Learned estimates of DFT results for real and hypothetical materials (not simulated directly)

With ML-DFT (r2SCAN), we obtain for Al₃BO₆ in Cmc2₁, #36 a maximum harvesting FOM (e31,f)²/(ε_0ε_r) of 5.6 GPa.
Calculations on Hg₃PSe₄Br in P6₃mc, #186 with ML-r²SCAN+rVV10 and r²SCAN yield a maximum harvesting FOM (e31,f)²/(ε_0ε_r) of 0.0 GPa.
Calculations on Sm₁₁Nb₃O₂₄ in P1, #1 with ML-DFT (r2SCAN) yield a maximum harvesting FOM (e31,f)²/(ε_0ε_r) of 3.8 GPa.
With ML-PBEsol+U, we obtain for Sn₃CrO₆ in R3, #146 a maximum harvesting FOM (e31,f)²/(ε_0ε_r) of 2.5 GPa.
Calculations on Ca2NiMnO6 in P312 with ML-r²SCAN+U and HSE06 yield a maximum harvesting FOM (e31,f)²/(ε_0ε_r) of 0.5 GPa.
Calculations on ScGe6N8 in Imm2 with ML-DFT (r2SCAN) yield a maximum harvesting FOM (e31,f)²/(ε_0ε_r) of 4.7 GPa.
With ML-DFT (r2SCAN), we obtain for CdIn2P2O7 in R32 a maximum harvesting FOM (e31,f)²/(ε_0ε_r) of 1.9 GPa.
With ML-DFT (r2SCAN), we obtain for BaZrTeO₆ in P6̄c2, #188 a maximum harvesting FOM (e31,f)²/(ε_0ε_r) of 0.5 GPa.
With ML-DFT (r2SCAN), we obtain for AgAlSiTe₄ in I4̄, #82 a maximum harvesting FOM (e31,f)²/(ε_0ε_r) of 0.2 GPa.
Calculations on La3CuSiSe7 in P63 with ML-DFT (r2SCAN) yield a maximum harvesting FOM (e31,f)²/(ε_0ε_r) of 2.3 GPa.
Calculations on RbGdSiS₄ in P2₁2₁2₁, #19 with ML-r²SCAN+rVV10 and HSE06 yield a maximum harvesting FOM (e31,f)²/(ε_0ε_r) of 0.0 GPa.
With ML-r²SCAN+U and HSE06, we obtain for SrCr₄O₁₀ in Cm, #8 a maximum harvesting FOM (e31,f)²/(ε_0ε_r) of 3.2 GPa.
With ML-DFT (r2SCAN), we obtain for Sc₄Cu₄O₄Se₃S in P4mm, #99 a maximum harvesting FOM (e31,f)²/(ε_0ε_r) of 0.3 GPa.
With ML-DFT (r2SCAN), we obtain for Ti3Cu4Ru2Sb2 in I-42m a maximum harvesting FOM (e31,f)²/(ε_0ε_r) of 1.0 GPa.
Calculations on KBe₄SbO₇ in P6₃mc, #186 with ML-DFT (r2SCAN) yield a maximum harvesting FOM (e31,f)²/(ε_0ε_r) of 0.2 GPa.
With ML-DFT (r2SCAN), we obtain for LaBi(PSe₄)₂ in I4̄m2, #119 a maximum harvesting FOM (e31,f)²/(ε_0ε_r) of 1.4 GPa.
With ML-r²SCAN+rVV10 and r²SCAN, we obtain for Ca₂Nb₂GeO₉ in Cm, #8 a maximum harvesting FOM (e31,f)²/(ε_0ε_r) of 21.2 GPa.
With ML-DFT (r2SCAN), we obtain for MgZrN₂ in I4̄2d, #122 a maximum harvesting FOM (e31,f)²/(ε_0ε_r) of 3.2 GPa.
With ML-DFT (r2SCAN), we obtain for Li2PdF6 in P321 a maximum harvesting FOM (e31,f)²/(ε_0ε_r) of 0.2 GPa.
With ML-DFT (r2SCAN), we obtain for K₄BeAlSi₄O₁₂Cl in I4̄, #82 a maximum harvesting FOM (e31,f)²/(ε_0ε_r) of 0.4 GPa.
Calculations on Ba₅In₄O₄S₇ in Imm2, #44 with ML-r²SCAN+rVV10 and r²SCAN yield a maximum harvesting FOM (e31,f)²/(ε_0ε_r) of 2.0 GPa.
Calculations on MgCd₄O₅ in I4̄, #82 with ML-DFT (r2SCAN) yield a maximum harvesting FOM (e31,f)²/(ε_0ε_r) of 14.1 GPa.
With ML-r²SCAN+rVV10 and r²SCAN, we obtain for ZnLaPTe in R3m a maximum harvesting FOM (e31,f)²/(ε_0ε_r) of 1.1 GPa.
Calculations on SrCaZnAs₂ in Cmc2₁, #36 with ML-DFT (r2SCAN) yield a maximum harvesting FOM (e31,f)²/(ε_0ε_r) of 9.0 GPa.